Learned estimates of DFT results for possibly hypothetical materials.

InGaP₂(110)/MgIr₂ interface
functional: ML-r²SCAN with HSE06 band edges
remark: this method failed a lab check
electron barrier: 0.76 eV

amorphous B70Hf30 oxide
functional: ML-DFT (r2SCAN)
remark: a learned potential made the glass
static dielectric constant: 7.44

Cs₆K₂BaTi₂O₉ (P-1)
functional: ML-r²SCAN+rVV10
bulk modulus: 31.6 GPa

Ag₃AuTe₂ (P-1), (10-1) slab
functional: ML-DFT (r2SCAN)
surface energy: 0.24 J/m2

Ca13Al14 (C2/m), neutral Ca vacancy, Ca-rich
functional: ML-DFT (r2SCAN)
formation energy: 1.21 eV

BaSr₄La₇Y₄S₁₆ (Pm)
functional: ML-DFT (r2SCAN)
shear modulus: 40.6 GPa

Rb₆Co₂O₇ (P2₁/c)
functional: ML-r²SCAN+U
bulk modulus: 34.6 GPa

Tl₂HgSnTe₄ (I-42m)
functional: ML-DFT (r2SCAN)
hole mass: 0.46 m_e